# Approximate values from a learned model for known or invented materials (not calculations)

[ML-r²SCAN] Ti4Sb3Mo4 in C2/m: absorptive part of the interband relative permittivity at 1.5 eV = 31.2
[ML-r²SCAN] Pt2AgZn2Al in P-6m2: absorptive part of the interband relative permittivity at 1.5 eV = 16.2
[ML-r²SCAN] Sn2AlCu in C2, no. 5: absorptive part of the interband relative permittivity at 1.5 eV = 41.5
[ML-r²SCAN] MgNi4Ir in F-43m: absorptive part of the interband relative permittivity at 1.5 eV = 32.5